crystal	symmetry	functional	interband ε2 (2 eV)
Ba3HfGa4Au11	Immm	ML-DFT-r2SCAN	15
NbVCrTe4	Aem2	ML-DFT-r2SCAN	11
Ca2Ru2Al3	C2/m	ML-DFT-r2SCAN	12
Dy2FePt	P4/mmm	ML-DFT-r2SCAN	15
BaIr2Ga2Be	P4/mmm	ML-DFT-r2SCAN	13
ScAlSi6	P4/mmm	ML-DFT-r2SCAN	35
Np2Sc6Fe4Si3Ir27	P4/mmm	ML-DFT-r2SCAN	30
La2Co3Ni7	Pmma	ML-DFT-r2SCAN	24
Sc2ZrN2	R-3m	ML-DFT-r2SCAN	13
Sc4Zn3InSi3	P3121	ML-DFT-r2SCAN	21
ScMg	Pm-3m	ML-DFT-r2SCAN	16
SrTa9HgPt12	I4/mmm	ML-DFT-r2SCAN	21
Mn3Ru2Ir	P4/mmm	ML-DFT-r2SCAN	26
SiV2Co9	P4/mmm	ML-DFT-r2SCAN	42
CoPd2Zn3	P4/mmm	ML-DFT-r2SCAN	15
Ag3ZnGa12	P4/mmm	ML-DFT-r2SCAN	20
La4Nb6In4Ga	P-4m2	ML-DFT-r2SCAN	23
AgZn2IrS4	I-42m	ML-DFT-r2SCAN	2.6
Ni3IrSi2	C2/m	ML-DFT-r2SCAN	20
Mg3GaSi3	Imm2	ML-DFT-r2SCAN	15
CaZn4	Imma	ML-DFT-r2SCAN	17
FeIrIn	P-62m	ML-DFT-r2SCAN	23
La4Mg5ZnIn5Sn	I4/mmm	ML-DFT-r2SCAN	23
ordered Ga0.8In0.2Au	P4/mmm	ML-DFT-r2SCAN	20